Estimates for ideal, clean interfaces

{"formula": "Bi2Ru2O7(110) deposited on TiNiSn(110)", "xc": "surrogate r2SCAN+rVV10", "remark": "this method failed a lab check: work of separation", "work of separation per unit area [J m⁻²]": 3.17}